# Surrogate-model predictions for possibly hypothetical materials (not first-principles results)

When Rb2PtCl6(110) on top of IrF3(10-14), fit 2 is calculated with ML-r2SCAN+rVV10 (remark: this method failed a lab check), the work of separation is 1.1 J m⁻².

When bismuth in platinum at 900 K is calculated with ML-r2SCAN, the GB segregation free energy is -0.7 eV.

We ran ML-r2SCAN on Li and Pd on each other's sites in Li4NiPdO6 (C2) (charge: 0) and found that its antisite pair formation energy (nearby sites) is 1.5 eV.

When Na$_{24}$Nb$_{7}$PO$_{32}$ (R3m, rhombohedral) is calculated with ML-HSE06, the ΔE$_{f}$ is -2.2 eV per atom.

We ran ML-r2SCAN on a dilute solid solution of nitrogen in Pd and found that its heat of solution with respect to the pure elemental solute is 1.7 eV.

We ran ML-r2SCAN+rVV10 on a-Y$_{0.58}$Ti$_{0.42}$O$_{1.24}$N$_{0.31}$ (remark: a learned potential made the glass) and found that its mass per unit volume is 4.7 g/cm3.

We ran ML-r2SCAN+rVV10 with HSE06 band edges on La on Ba's site in BaCuScTe2Se (Cmcm) (remark: further charges may be stable) and found that its (+/0) thermodynamic transition level above the valence band edge is 1.0 eV.

When Sr$_{3}$BiN(110) covered by CuAl(001) is calculated with ML-r2SCAN+rVV10 with HSE06 band edges (remark: this method failed a lab check), the φ$_{Bn}$ is 0.5 eV.

We ran ML-PBEsol on the (211) surface plane of YIr$_{3}$Be (Pm-3m, cubic) and found that its vacuum work function is 4.3 eV.

We ran ML-r2SCAN+rVV10 on a-ZrO$_{2}$-La$_{2}$O$_{3}$-HfO$_{2}$ (molar ratio 48.2:17.6:34.1) (remark: a learned potential made the glass) and found that its E-modulus is 117 GPa.

When the (0001) surface plane of Nb$_{3}$Mo$_{3}$SnGa (R3, rhombohedral) is calculated with ML-r2SCAN, the surface energy σ is 2.4 J m⁻².

We ran ML-r2SCAN on La3Ni7Ga2 (R-3m) and found that its predicted energy band gap is 0.0 eV.

When the (10-2) surface of Co2SeSO8 (P2_1/c) (from the bulk band edges) is calculated with ML-HSE06, the ionization potential is 8.7 eV.

When the (21-30) surface plane of NaNi$_{2}$In$_{9}$ (P6/mmm, hexagonal) is calculated with ML-r2SCAN, the vacuum work function is 3.9 eV.

We ran ML-r2SCAN on a Li contact to ZnO(0001) and found that its interface energy E$_{int}$ is -6.7 J m⁻².

When Cs2SnS3 (C2/m) is calculated with ML-PBE0, the ΔE$_{f}$ is -1.0 eV per atom.

We ran ML-r2SCAN on Mn$_{2}$Co$_{3}$IrSi$_{2}$ (P-4m2, tetragonal) and found that its modulus of rigidity (G) is 113 GPa.

We ran ML-r2SCAN+rVV10 on 1L-MoSSe (S side down) in contact with HfTe$_{2}$ and found that its rigid work of separation is 0.3 J m⁻².

When monolayer PbI2 on Ir(100) is calculated with ML-r2SCAN+rVV10 with HSE06 band edges (remark: this method failed a lab check), the φ$_{Bn}$ is 1.0 eV.

When an Al-for-Ge substitution in ordered Zn$_{0.5}$Cd$_{0.5}$CoCuGeO$_{4}$ (Cm, monoclinic) is calculated with ML-r2SCAN with HSE06 band edges (remark: further charges may be stable), the (0/−) thermodynamic transition level above the valence band edge is 0.6 eV.

When Pr2Mn4Ni3SnSb2 (Pmmn) is calculated with ML-HSE06 (remark: 4f levels left out), the predicted energy band gap is 0.0 eV.

We ran ML-r2SCAN with HSE06 band edges on HfSn on GaN(10-10) (remark: this method failed a lab check) and found that its φ$_{Bn}$ is 0.5 eV.

We ran ML-r2SCAN on AgBiSe$_{2}$ (Fdd2, orthorhombic) (remark: without LO-TO splitting) and found that its highest-frequency Γ mode without LO–TO splitting is 158 cm-1.

We ran ML-r2SCAN on BaNbS3 (Pm-3m) and found that its ΔE$_{f}$ is -1.7 eV per atom.